ML-r²SCAN with HSE06 band edges predicts that Ta3Au on top of gallium nitride (0001) (remark: this method failed a lab check) has an electron barrier of 0.41 eV.
an ML model of the study of a defect (r²SCAN+rVV10, against HSE06's band edges) predicts that B_{i} in MgCdGe2As4 (space group I-4) (remark: further charges may be stable) has a defect's formation energy in mid-gap, under the growth that favours it of 3.69 eV.
ML-r²SCAN gives Sc4PdC3 (space group P4/mmm) a bulk modulus of 139 GPa.
ML-r²SCAN+rVV10 with HSE06 band edges gives Ag(111) on Nb2O5(111) (B-type pentoxide structure) an electron barrier of 0.53 eV.
ML-r²SCAN+rVV10 with HSE06 band edges predicts that hexagonal Mo2GaC(0001)/cubic carbon(110) (remark: this method failed a lab check) has an electron barrier of 4.35 eV.
ML-r²SCAN+rVV10 with HSE06 band edges gives I-43m Ca4Al6O13(100) on F-43m AlAs(100) a valence offset (film less substrate) of -3.08 eV.
ML-r²SCAN with hybrid band edges gives the amorphous NdO1.09N0.27–molybdenum diselenide monolayer interface (remark: a learned potential made the glass; this method failed a lab check; 4f levels left out) an electron barrier of 2.31 eV.
ML-r²SCAN gives non-crystalline Ge–Si–Te (8 at.% Ge, 17 at.% Si and 75 at.% Te) (remark: a learned potential made the glass) a static dielectric constant of 17.7.
ML-r²SCAN+U gives magnesium zirconium oxide (MgZr6O12) (space group Cc) a hole mass of 4.4 m_e.
ML-r²SCAN+rVV10 gives silver palladium chloride (Ag2PdCl5) (space group Ima2) a formation energy of -0.61 eV per atom.
ML-HSE predicts that Pb2CdTeO6 (space group P21/c) has an estimated band gap of 3.70 eV.
ML-r²SCAN+rVV10 predicts that BaBi2O4 (space group C2/m) has an electron effective mass of 0.62 electron masses.
ML-r²SCAN and HSE06 gives vanadium copper bismuth oxide (V4CuBi3O14) (space group P21/m) an electronic permittivity of 5.76.
an ML model of a learned potential predicts that non-crystalline Si-Al-O-N (cation ratio Si:Al = 98:2, N/(N+O) = 0.31) has a density of 2.54 g/cm³.
ML-r²SCAN gives hafnium aluminum carbide (Hf5Al2C3) (space group R-3m) a phonon-limited resistivity at 300 K of 18.8 μΩ cm.
ML-r²SCAN+rVV10 gives non-crystalline Ga–Ag–P–Se (19 at.% Ga, 16 at.% Ag, 15 at.% P and 50 at.% Se) (remark: a learned potential made the glass) a Young's modulus of 34.3 GPa.